ML estimates for known or invented materials (not simulated directly).

According to ML-r2SCAN meta-GGA, SrLa8Pd2 (P2/m) has an ε2 at 3 eV excluding the intraband (Drude) term of 7.52.
At the ML-r2SCAN+rVV10 level, monoclinic TiTeS (No. 11) shows an ε2 at 3 eV excluding the intraband (Drude) term of 8.0.